We used a machine-learned model to estimate what the named method would give for every value below; these are not calculations or measurements. Some random noise has been added.

Evaluating the binding energy (positive if they attract) (between neutral defects) for an interstitial Cu atom adjacent to an interstitial Cl atom (Cu_i–Cl_i) in CuAu-I ordered InGaAs2 (P-4m2, no. 115, an ordered alloy) with estimated HSE gives about 0.52 eV.
The value we adopt for the estimated r²SCAN interface segregation energy (lowest-energy interface site minus semiconductor bulk site) of a single zinc atom replacing Si at the PtIn₂ (relaxed from COD 9009697)/Si (111) interface (remark: an idealized interface) is -1.48 eV.
Estimated r²SCAN puts the best-site segregation energy for the Sb_Si substitutional defect at the interface of LaGe on Si (110) (remark: an idealized interface) at -1.5 eV.
Estimated HSE puts the binding energy (energy released on pairing) for neutral defects for a complex of substitutional Ni on the Si site and substitutional S on the Ge site in zinc blende Si<sub>0.5</sub>Ge<sub>0.5</sub> (chemically ordered alloy) at 2.3 eV.
Our estimated HSE estimate of the complex binding energy for neutral defects (positive means attraction) for the Sb-Cr pair (Sb$_{\mathrm{B}}$–Cr$_{\mathrm{i}}$) in h-BN (P6$_{3}$/mmc, no. 194) is 1.6 eV.
Using estimated r²SCAN, we find that the dopant segregation energy for antimony occupying one Si site located at the Si (111)/Sr boundary (remark: an idealized interface) is about -1.9 eV.
For reference, the estimated r²SCAN dopant segregation energy (positive if the dopant prefers the semiconductor interior to every interface site) for ZrVSi on SiGe (001) with a substitutional tellurium atom at the interface (remark: an idealized interface) is about -2.21 eV.
According to estimated r²SCAN, the best-site segregation energy (interface minus semiconductor interior) for the Y₂Au (relaxed from COD 2018284)/Ge (001) interface with an interstitial hafnium atom (remark: an idealized interface) equals -2.1 eV.
